Estimates, from a fitted model

# ML-estimated static dielectric constant; ML-estimated volume modulus [GPa]; ML-estimated enthalpy of formation ΔH_f [eV atom⁻¹]
Ba2Mg0.95Zn0.05TeO6 | 13.4 130 -2.64
tetragonal Mg2Ge2NiO7 (P-421m) | 8.9 159 -2.30
Y2CuSnO6 (P21/c) | 14.7 159 -2.73
Ba3YNb3O12 | 43.0 116 -3.28
YbSmO3 | 21.9 153 -3.78
hexagonal H3Co (P6/mmm) | 16.8 98 0.10
cubic Ba2Mg0.89Zn0.11WO6 (Fm-3m) | 18.6 136 -2.99
Ba2NbIn0.98Y0.02La0.036O6.05 | 30.6 149 -2.96
EuH5C4SeN2O7 | 6.0 33.4 -1.15
rhombohedral copper(II) iodide (CuI2) (R-3m) | 8.2 18.1 -0.22
manganese silicon phosphide (MnSiP2) | 14.0 83 -0.40
Ba3CaRu0.06Nb1.94O9 | 42.4 127 -3.24
tetragonal Ba2Nd0.08Dy0.92NbSm0.018O6.04 (I4/m) | 40.0 142 -3.41
SnSe3O8 | 12.0 27.9 -1.09
Ag2MgV4O12 | 11.0 72 -2.13
CsFePO4 | 7.1 40.4 -2.34
CuAl0.04Cr0.96O2 | 9.2 158 -1.76
AgCo(SeO4)2 | 8.0 51 -0.82
Al2CoCsF9 | 5.5 56 -3.41
orthorhombic As0.4P1.6O5 (Fdd2) | 5.9 49.7 -2.11
Sr4YbY3O10 | 18.1 112 -3.58
tetragonal LiMnBO4 (I-4) | 9.6 83 -2.28
Dy2SiO5 | 11.2 112 -3.71
Ni2Ti(SiO4)2 | 10.2 158 -2.55